formula & space group & functional & cohesive energy (E_coh) [eV/atom] \\
\hline
Cu4TiTe4 & I-42m & ML-r2SCAN+rVV10 & 3.79 \\
HfMg₂Bi & P4/nmm & ML-r2SCAN & 3.10 \\
NiAu₇ & Fm3̄m & ML-r2SCAN & 3.53 \\
NaBrGe₂Cl₆ & Pc & ML-r2SCAN & 3.00 \\